Approximate values from a learned model for possibly hypothetical materials (not first-principles results).

crystal & symmetry & case & method & remark & result \\
\hline
IrSbP & P2₁/c, #14 & - & ML-r²SCAN & - & electronic contribution to the dielectric constant 17.8 \\
MoIr/ZnO(0001̄) & - & - & ML-r²SCAN with HSE06 band edges & this method failed a lab check & n-type barrier height 0.06 eV \\
Y3Pd2Al9 & P2/c & - & ML-r²SCAN & - & rigidity modulus 61 GPa \\
BaLa₄Zn₃Si₃P₈ & Immm, #71 & - & ML-r²SCAN+rVV10 & - & bare plasma frequency ω_pl 2.87 eV \\
Te-Ga-Al glass (36 at.% Ga and 19 at.% Al, balance Te) & - & - & ML-r²SCAN & a learned potential made the glass & total dielectric constant (electronic + ionic) 14.7 \\
silicon tantalum boron calcium oxide glass (Ta/(Si+Ta+B+Ca) = 0.15, B/(Si+Ta+B+Ca) = 0.13, Ca/(Si+Ta+B+Ca) = 0.1) & - & - & ML-r²SCAN with HSE06's shift & a learned potential made the glass; this method failed a lab check & estimated E_g (Tauc) 5.48 eV \\
SrNiAlSi2 & R-3m & (11-20) surface & ML-r²SCAN & - & E_vac − E_F 3.84 eV \\
Sr₈NiAu₂ & C2/m, #12 & - & ML-r²SCAN & - & bare plasma frequency ω_pl 2.07 eV \\
SiCaSrBON glass (23.1 at.% Si, 8.5 at.% Ca, 6.8 at.% Sr, 4.3 at.% B, 36.1 at.% O and 21.2 at.% N) & - & - & ML-r²SCAN+rVV10 & a learned potential made the glass & formation energy per atom (E_form) -2.38 eV per atom \\
MgGa & P4/mmm, #123 & - & ML-r²SCAN & - & bulk modulus B_0 57 GPa \\
BaSrV₄N₈ & P3̄1m, #162 & - & ML-r²SCAN & - & electronic contribution to the dielectric constant 7.68 \\
Pnma YF₃(010) on a Cmc2₁ BaZnF₄(110) substrate & - & - & ML-r²SCAN+rVV10 with HSE06 band edges & - & valence band discontinuity ΔE_v (positive if higher in YF₃) -1.32 eV \\
Cr₃GaSi₅(111̄) surface & C2, #5 & - & ML-r²SCAN & - & specific surface energy 1.79 J/m² \\
SnSe₂ monolayer supported on PtTe & - & - & ML-r²SCAN+rVV10 with HSE06 band edges & this method failed a lab check & n-type barrier height 0.17 eV \\
antimonene monolayer supported on Co(0001) & - & - & ML-r²SCAN+rVV10 & - & work per unit area to rigidly separate the interface 1.45 J/m² \\
amorphous Sb75Ge9Te16 & - & - & ML-r²SCAN+rVV10 & a learned potential made the glass & E-modulus 30.4 GPa \\